Machine-learning estimates for possibly hypothetical materials

With ML-r2SCAN+SOC, we obtain for C28H26N2O4Nb (C2) a valence spin splitting of 0.05 meV.
With ML-r2SCAN+SOC, we obtain for PrP3O9·5H2O (P-1) a valence spin splitting of 0.00 meV.
Calculations on HfSe2O6 (P1) with ML-r2SCAN+SOC yield a valence spin splitting of 1.34 meV.
Calculations on MgZn3Se4O16 (C2/m) with ML-r2SCAN+SOC yield a valence spin splitting of 0.00 meV.